Machine-learning estimates, not calculations

compound & symmetry & system & theory & result \\
\hline
2H-MoS2 & P63/mmc & C_i-Co_i pair & ML-estimated HSE06 & pair binding energy for a Fermi level at the valence band's top -0.5 eV \\
β-Ga2O3 & - & Sn_Ga-Ta_Ga complex & surrogate HSE06 & binding energy of the neutral pair 0.04 eV \\
α-quartz SiO2 & P3221 & Fe on Si's site next to interstitial K & ML-HSE06 & binding energy when E_F lies at mid-gap 1.28 eV \\
diamond cubic Si & Fd-3m & S_Si substitutional defect with an interstitial Fe atom as its nearest neighbour & ML-HSE06 & binding energy for all-neutral constituents 0.96 eV \\